Rough figures, taken from calculations and perturbed at random.

As for Cl substituting for Te neighboring N substituting for Te in ZnTe (zinc telluride), the pairing energy for neutral pair from neutral constituents (positive means attraction) with approximate hybrid DFT (HSE06) comes out at 3.3 eV.
The approximate hybrid DFT (HSE06) data give the pairing energy for neutral pair from neutral constituents (positive means attraction) for an interstitial H atom neighboring an interstitial H atom in cubic yttrium oxide as about 3.8 eV.
[approximate hybrid DFT (HSE06)] The pairing energy for neutral pair from neutral constituents (positive means attraction) for La substituting for Zr neighboring an interstitial H atom in monoclinic zirconia is 4.03 eV.
Next is a N-on-B antisite defect neighboring a missing B atom in hexagonal boron nitride (remark: v_B can rearrange into a lower defect), where approximate hybrid DFT (HSE06) puts the pairing energy for neutral pair from neutral constituents (positive means attraction) at 2.8 eV.
With exchange and correlation described by approximate hybrid DFT (HSE06), the pairing energy for neutral pair from neutral constituents (positive means attraction) for La on Hf's site next to Sc on Hf's site in monoclinic HfO2 (P21/c) (remark: the host may rearrange around La_Hf–Sc_Hf(0)) is 1.33 eV.
